| Compound | Space group | Method | ωp [eV] |
|---|---|---|---|
| tetragonal ScZnAl5 | P4/mmm, no. 123 | ML-r2SCAN | 5.97 |
| Mn3Ti2Ru2 | P42/mbc | ML-r2SCAN | 3.27 |
| tetragonal Y5CuPd4 | P4/mmm, no. 123 | ML-r2SCAN | 5.51 |
| monoclinic PdPt4S8 | C2/m, no. 12 | ML-r2SCAN | 1.18 |
| monoclinic Ni3Au4Ga2 | C2/m, no. 12 | ML-r2SCAN | 5.43 |
| tetragonal Ag2AlGeTe4 | I-42m, no. 121 | ML-r²SCAN+rVV10 | 2.05 |
| tetragonal La5Ni2Sb | I4/mcm, no. 140 | ML-r2SCAN | 2.09 |
| orthorhombic Y3Au2Ga3 | Cmcm, no. 63 | ML-r2SCAN | 3.01 |
| SrPdSn2Ge | I4mm | ML-r2SCAN | 4.40 |
| Sr38CaInP18O4 | Pmm2 | ML-r²SCAN+rVV10 | 0.78 |
| cubic RhLaAl2 | Fm-3m, no. 225 | ML-r2SCAN | 3.99 |
| orthorhombic Y2PdPt5 | Pbam, no. 55 | ML-r2SCAN | 4.27 |